# ML estimates for known or invented materials

C6H4N4O3Cd [P21/c], hydrogen vacancy by ML-HSE06 (remark: further charges may be stable) → (0/-) level relative to the valence band maximum 2.9 eV
Zr-Ti-Nb compound ZrTi2Nb [Pmma] by ML-r²SCAN → bulk modulus B0 112 GPa
Sr4Li14Cr10Co7O38 [P312] by ML-r²SCAN+U (remark: without LO-TO splitting) → top zone-centre optical mode 739 1/cm
amorphous Si0.62B0.33La0.05O0.81N0.66 by ML-r²SCAN (remark: a learned potential made the glass) → static relative permittivity εr 6.3
Zr-Cr-Mn compound Zr3Cr2Mn7 [R-3m], neutral zirconium vacancy, Zr-rich chemical potentials by ML-r²SCAN → E_form 3.5 eV
crystalline Ru3Ti–amorphous HfO2 interface by ML-r²SCAN (remark: a learned potential made the glass; this method failed a lab check) → metal gate effective work function 4.3 eV
La-Hf-Ru compound La3HfRu4 [P4/mmm] by ML-r²SCAN → bulk modulus B0 114 GPa
W3Ta–amorphous HfO2 interface, with 7 O/nm² at the interface by ML-r²SCAN (remark: a learned potential made the glass) → unrelaxed work of separation 3.1 J m-2
Zr2NSe [R-3m] by ML-r²SCAN → estimated Eg 0.0 eV
amorphous Se53Ti25Ge16Sn6 by ML-r²SCAN (remark: a learned potential made the glass) → static relative permittivity εr 21
Y7ScSe24 (yttrium scandium selenide) [R-3] by ML-HSE06 → estimated Eg 1.3 eV
LaInSe3 [Cmcm], (110) surface by ML-r²SCAN+rVV10 → surface energy σ 0.6 J m-2
β-silver aluminate, selenium-on-oxygen substitution by ML-HSE06 (remark: further charges may be stable) → (+/0) level relative to the valence band maximum 0.5 eV
CsLa(SeO3)2 [P1], neutral O vacancy, O-rich by ML-r²SCAN → E_form 2.4 eV
Mg3P6O6B8 [P-1] by ML-r²SCAN → clamped-ion dielectric permittivity ε(∞) 5.2
NiGe(011) [Pnma] on Cu(110) [Fm-3m] by ML-r²SCAN+rVV10 (remark: this method failed a lab check) → ideal work of separation 2.9 J m-2